EuZr3Ta15Nb12Sn3 (R-3), (0001) surface by ML-r2SCAN → adsorption energy E_ads of O at the r2SCAN level -2.7 eV
PrEu2Y36(01-15) surface (R-3c) by ML-r2SCAN → adsorption energy E_ads of H at the r2SCAN level -1.2 eV
Ag2CdGeSeS3 (Cm), (010) surface by an ML model of the study of adsorption in HSE06+D4 (starting from r²SCAN's structures) → E_ads(O) from HSE06+D4 1.8 eV
FePt5(1 3 1) surface (Cmmm) by ML-RPBE → RPBE-calculated hydrogen adsorption energy ΔE_H* -0.4 eV
Cd2AlBi3S8(1 1 0) surface (Cmcm) by ML-RPBE → energy of adsorption of CH3 (GGA-RPBE) 1.2 eV
NaMn2NbO5(10-10) surface (P6_3mc) by an ML model of the study of adsorption in HSE06 (starting from r²SCAN's structures) → H2O adsorption energy (HSE06) -0.8 eV
Ca3V2HgRuRh8(1 0 0) surface (I4_122) by ML-RPBE → energy of adsorption of OH (GGA-RPBE) -1.1 eV
TaW3 (P2/m), (001) surface by an ML model of the study of adsorption in HSE06 (starting from r²SCAN's structures) → H2O adsorption energy (HSE06) -0.7 eV
ZnNi2S4(1 0 0) surface (Fd-3m) by ML-RPBE → RPBE-calculated hydrogen adsorption energy ΔE_H* -0.2 eV
VGaAs2(1 1 2) surface (I4/mmm) by ML-RPBE → energy of adsorption of OH (GGA-RPBE) -0.4 eV
FeIr2 (Cmmm), (001) surface by ML-RPBE → RPBE-calculated hydrogen adsorption energy ΔE_H* -0.4 eV
CuS2(0 1 0) surface (Pnnm) by ML-RPBE → energy of adsorption of OH (GGA-RPBE) 1.2 eV
Ni7ZnSi8(-1 1 1) surface (P-1) by ML-RPBE → RPBE-calculated oxygen adsorption energy ΔE_O* -1.1 eV
IrCu (P3m1), (11-20) surface by ML-RPBE → RPBE-calculated oxygen adsorption energy ΔE_O* 0.4 eV
Mg5TiIn2 (Amm2), (111) surface by an ML model of the study of adsorption in HSE06 (starting from r²SCAN's structures) → HSE06 adsorption energy of F -2.3 eV
Ti6NbIn5 (Cmmm), (061) surface by ML-r2SCAN → adsorption energy of CH3 calculated with the r²SCAN functional -0.4 eV
PrIrIn(1 0 0) surface (Pnma) by ML-RPBE → RPBE-calculated chlorine adsorption energy ΔE_Cl* -2.1 eV
Zr2Rh(1 0 2) surface (Pnma) by an ML model of the study of adsorption in HSE06+D4 (starting from r²SCAN's structures) → E_ads(S) from HSE06+D4 -3.9 eV
Ba3HfSe5(1 1 0) surface (C2/c) by ML-RPBE → RPBE-calculated nitrogen adsorption energy ΔE_N* 1.7 eV
RhIrAs (P4/nmm), (101) surface by ML-RPBE → RPBE-calculated sulfur adsorption energy ΔE_S* -1.1 eV
Ga2Fe7Tc7(1 0 2) surface (Pmma) by ML-r2SCAN → adsorption energy E_ads of F at the r2SCAN level -1.3 eV
ordered Si0.5Ge1.5Au3(10-12) surface (P-3m1) by ML-RPBE → energy of adsorption of CO (GGA-RPBE) -0.2 eV
Cr3Rh(0001) surface (P6_3/mmc) by ML-RPBE → RPBE-calculated nitrogen adsorption energy ΔE_N* -1.4 eV
K2InBi(1 1 0) surface (Pbcm) by ML-r2SCAN → adsorption energy of OH calculated with the r²SCAN functional -1.0 eV
Ni3Ga4Al(1 1 4) surface (I4/mmm) by ML-r2SCAN → adsorption energy of NH3 calculated with the r²SCAN functional -0.9 eV
Nd2Ni2Ga(1 2 3) surface (Immm) by ML-RPBE → RPBE-calculated oxygen adsorption energy ΔE_O* -1.6 eV
CaAsP(2 0 -5) surface (Pm) by ML-r2SCAN → adsorption energy E_ads of H at the r2SCAN level -0.2 eV
Ni2InGe(1 0 1) surface (Pmm2) by an ML model of the study of adsorption in HSE06+D4 (starting from r²SCAN's structures) → E_ads(H) from HSE06+D4 -0.6 eV
Au8In2Sb (P-1), (001) surface by ML-RPBE → RPBE-calculated hydrogen adsorption energy ΔE_H* 0.3 eV
TaPd5Al2(1 0 1) surface (I4/mmm) by ML-RPBE → energy of adsorption of OH (GGA-RPBE) -1.0 eV
MnTe4Rh2Au7(0 0 1) surface (P-42m) by an ML model of the study of adsorption in HSE06+D4 (starting from r²SCAN's structures) → E_ads(Cl) from HSE06+D4 -0.2 eV
SrSiAs2(1 0 0) surface (P2_1/c) by ML-r2SCAN → adsorption energy of NH3 calculated with the r²SCAN functional -0.7 eV